ML estimates.

ML-r2SCAN+rVV10 predicts that triclinic Sr7H5NdN7Cr in P-1 has a shear-wave speed cs of 2.78 km/s.
ML-DFT-r2SCAN predicts that orthorhombic Er2AlTe in Cmcm has a density of states at the Fermi level of 0.487 per eV per atom.
ML-r2SCAN+rVV10 predicts that tetragonal MgMn3S4 in P-4m2 has a vibrational free energy at 1000 K of -343 meV atom⁻¹.
ML-r2SCAN shifted to the HSE06 gap gives orthorhombic HgCoTiS3 in Imm2 a direct absorption edge (α = 10 μm⁻¹) of 1.48 eV.
ML-r2SCAN+U shifted to the HSE06 gap gives monoclinic CuScVO4 in C2/m a birefringence value (Δn) at λ = 589 nm of 0.48.
ML-r2SCAN+U predicts that cubic KMnSn4O8 in F-43m has an interband ε2 at 0.75 eV of 1.42.
ML-DFT-r2SCAN predicts that trigonal TlPd2NpO5 in P3m1 has a theoretical density of 8.90 g/cm3.
ML-r2SCAN + spin-orbit coupling predicts that monoclinic Ca3O2At2 in C2/m has a spin-orbit-induced spin splitting in the conduction band of 0.0 meV.